Calculated results with some random noise added

At the approximate DFT-HSE06 level, aluminum substituting for hafnium next to aluminum substituting for hafnium in m-hafnium oxide (remark: the host may rearrange around Al_Hf–Al_Hf(+2); a lower state of Al_Hf–Al_Hf(+2) may be missing; the host may rearrange around Al_Hf(+1)) shows a binding energy of the complex (> 0 is attractive) for Al_Hf (q = +1) + Al_Hf (q = +1) → (Al_Hf–Al_Hf) (q = +2) of 2.31 eV.